Machine-learned estimates follow: all values approximate what the named method would give, and none is a calculation or measurement. Some random noise has been added.

Entry for the La3Sn7/SiGe(001) heterointerface hosting an extra N atom between lattice sites (remark: an idealized interface): surrogate r2SCAN interfacial segregation energy (energy at the preferred interface site, taking the semiconductor interior as zero) = -2.29 eV.
With exchange and correlation described by surrogate r2SCAN, the dopant segregation energy (best interface site relative to the semiconductor interior, negative if the interface is preferred) for the NbIr/Si(110) interface with interstitial Co (remark: an idealized interface) is about -2.31 eV.
Result for interstitial Na at the boundary between Si(001) and a film of WSi2 (MoSi2 type) (remark: an idealized interface), surrogate r2SCAN level, best-site segregation energy: -1.6 eV.
The surrogate r2SCAN prediction for the interface segregation energy (lowest-energy interface site minus semiconductor bulk site) of an interstitial O atom at the junction of AuSn (relaxed from COD 1510301) and Si(110) (remark: an idealized interface) is -0.3 eV.
The surrogate r2SCAN value of the segregation energy (dopant energy at the best interface site minus that inside the semiconductor) for substitutional N placed at the HfRu (relaxed from COD 1538250)-on-Si(110) interface (remark: an idealized interface) is -3.2 eV.
Next is an interstitial Pd atom at an interface site in the V3Ir/Ge(001) stack (remark: an idealized interface), where surrogate r2SCAN puts the bulk-to-interface segregation energy at -1.8 eV.
If surrogate r2SCAN is used for a single vanadium interstitial sitting between the Mg (hcp) film and the Si(001) surface (remark: an idealized interface), the resulting dopant segregation energy (positive if the dopant prefers the semiconductor interior to every interface site) is about -1.05 eV.
Result for W5Si3 (W5Si3 type) on Si(111) with Bi substituting for Si at the interface (remark: an idealized interface), surrogate r2SCAN level, bulk-to-interface transfer energy (dopant energy at the best interface site minus that in the semiconductor): -0.6 eV.
Method: surrogate r2SCAN; property: bulk-to-interface transfer energy (dopant energy at the best interface site minus that in the semiconductor); structure: Mo at an interstitial site in the interfacial region of Hf5Si3/Si(111) (remark: an idealized interface); value: about -2.9 eV.
The surrogate r2SCAN number for the interfacial segregation energy of the Mo3Ge/Si(111) interface with substitutional Sb (remark: an idealized interface) is -0.7 eV.
In surrogate r2SCAN, the segregation energy (negative when the best interface site is more stable than a site inside the semiconductor) associated with vanadium at an interstitial site at the interface that SiGe(110) forms with PtSi (remark: an idealized interface) is about -1.5 eV.
The surrogate r2SCAN result for the segregation energy (energy change on moving the dopant from inside the semiconductor to its most stable interface site) of V3Ge on Si(001) with C substituting for Si at the interface (remark: an idealized interface) is -1.59 eV.
Applied to an interface between Y (hcp) and Si(110) containing the Li_i defect (remark: an idealized interface), surrogate r2SCAN gives the bulk-to-interface transfer energy (dopant energy at the best interface site minus that in the semiconductor) as -1.6 eV.
For a system consisting of a substitutional B atom at the Ge(111) face beneath a layer of Nb3Au2 (remark: an idealized interface), the surrogate r2SCAN dopant segregation energy (best interface site relative to the semiconductor interior, negative if the interface is preferred) is -0.80 eV.
Within the surrogate r2SCAN approximation, the bulk-to-interface segregation energy for Be on a host lattice site at the interface between Yb and Si(110) (remark: an idealized interface) takes the value about -2.27 eV.
Based on surrogate r2SCAN, the segregation energy for substitutional Ga at the interface of Si(001) with an overlayer of Ni (fcc) (remark: an idealized interface) is estimated at -0.9 eV.
We report the surrogate r2SCAN interface segregation energy (referenced to the dopant inside the semiconductor, negative if the best interface site attracts it) for the Zr_i defect at the interface of NbN (rock salt) on Ge(110) (remark: an idealized interface) as -4.1 eV.
At the surrogate r2SCAN level, the segregation energy (final minus initial energy as the dopant leaves the semiconductor interior for the best interface site) for an interface between WSi2 (MoSi2 type) and Si(001) containing the Cl_i defect (remark: an idealized interface) is -4.00 eV.
